Within ML-r²SCAN+rVV10 with HSE06 band edges, the CuPd(110)/zinc blende-type BN(110) interface is found to have an electron barrier of 3.0 eV.
the Cd(0001)/MgGa2O4(001) interface was studied in ML-r²SCAN+rVV10 with HSE06 band edges, where its electron barrier equals 1.2 eV.
the TiN(001)/Mg2SiO4(100) interface was studied in ML-r²SCAN+rVV10 with HSE06 band edges, where its electron barrier equals 2.1 eV.
Within ML-r²SCAN+rVV10 with HSE06 band edges, the W(110)/KMgF3(110) interface is found to have an electron barrier of 3.2 eV.
the RuAl(110)/NaTaO3(120) interface was studied in ML-r²SCAN+rVV10 with HSE06 band edges, where its electron barrier equals 0.3 eV.
the Ni(111)/NaF(001) interface was studied in ML-r²SCAN+rVV10 with HSE06 band edges, where its electron barrier equals 4.0 eV.
Ru(0001) on Li2O(111) (antifluorite structure) was studied in ML-r²SCAN+rVV10 with HSE06 band edges, where its electron barrier equals 5.2 eV.
the Pb(001)/YAlO3(010) interface was studied in ML-r²SCAN+rVV10 with HSE06 band edges, where its electron barrier equals 3.7 eV.
the Rh(111)/YAlO3(100) interface was studied in ML-r²SCAN+rVV10 with HSE06 band edges, where its electron barrier equals 3.7 eV.
the Au(111)/Nb2O5(100) interface was studied in ML-r²SCAN+rVV10 with HSE06 band edges, where its electron barrier equals 0.5 eV.
Within ML-r²SCAN+rVV10 with HSE06 band edges, the Al(111)/Si2N2O(110) interface is found to have an electron barrier of 3.8 eV.
the Tl(0001)/WO3(−101) interface was studied in ML-r²SCAN+rVV10 with HSE06 band edges, where its electron barrier equals 0.1 eV.
Within ML-r²SCAN+rVV10 with HSE06 band edges, the Al(001)/La2SiO5(−101) interface is found to have an electron barrier of 2.2 eV.
Within ML-r²SCAN+rVV10 with HSE06 band edges, the Rh(111)/Al2SiO5(101) interface is found to have an electron barrier of 3.2 eV.
Within ML-r²SCAN+rVV10 with HSE06 band edges, Ag(001) on YOF(0001) (rhombohedral oxyfluoride structure) is found to have an electron barrier of 2.9 eV.
Within ML-r²SCAN+rVV10 with HSE06 band edges, the AgMg(110)/KBr(001) interface is found to have an electron barrier of 2.0 eV.
Within ML-r²SCAN+rVV10 with HSE06 band edges, Cu(001) on MgF2(100) (rutile structure) is found to have an electron barrier of 2.6 eV.
the Rh(111)/LaScO3(001) interface was studied in ML-r²SCAN+rVV10 with HSE06 band edges, where its electron barrier equals 2.8 eV.
Within ML-r²SCAN+rVV10 with HSE06 band edges, the Y(0001)/Al-ended LiAlO2(101) interface is found to have an electron barrier of 2.0 eV.
Within ML-r²SCAN+rVV10 with HSE06 band edges, the Ag(001)/SrMoO4(001) interface is found to have an electron barrier of 0.8 eV.
Within ML-r²SCAN+rVV10 with HSE06 band edges, the Os(0001)/YTaO4(−111) interface is found to have an electron barrier of 2.1 eV.
Pd(001) on NaF(110) (rock salt structure) was studied in ML-r²SCAN+rVV10 with HSE06 band edges, where its electron barrier equals 4.0 eV.
Within ML-r²SCAN+rVV10 with HSE06 band edges, Pt(001) on CuAlO2(01−12) (delafossite structure) is found to have an electron barrier of 2.2 eV.
the Bi(0001)/Y2SiO5(−111) interface was studied in ML-r²SCAN+rVV10 with HSE06 band edges, where its electron barrier equals 3.3 eV.
Within ML-r²SCAN+rVV10 with HSE06 band edges, Au(001) on LaInO3(100) (orthorhombic perovskite structure) is found to have an electron barrier of 2.0 eV.
Within ML-r²SCAN+rVV10 with HSE06 band edges, the Ag(001)/MgGa2O4(001) interface is found to have an electron barrier of 1.3 eV.
Within ML-r²SCAN+rVV10 with HSE06 band edges, the Ce(111)/GaPO4(01−12) interface is found to have an electron barrier of 1.9 eV.
Within ML-r²SCAN+rVV10 with HSE06 band edges, the Bi(0001)/BeO(11−20) interface is found to have an electron barrier of 5.1 eV.
Within ML-r²SCAN+rVV10 with HSE06 band edges, the Pb(111)/NaTaO3(001) interface is found to have an electron barrier of 0.1 eV.
the Zn(0001)/YAlO3(010) interface was studied in ML-r²SCAN+rVV10 with HSE06 band edges, where its electron barrier equals 3.5 eV.
Within ML-r²SCAN+rVV10 with HSE06 band edges, the Pt(001)/SnO2(110) interface is found to have an electron barrier of 0.2 eV.
the Cu3Au(111)/Y2SiO5(001) interface was studied in ML-r²SCAN+rVV10 with HSE06 band edges, where its electron barrier equals 3.5 eV.